ML-r2SCAN+rVV10 predicts that a Nb (110) (Im-3m)/SrCN2 (01-12) (R-3m) stack, lattice match 3 (remark: this method failed a lab check) has a work of separation of 1.04 J/m².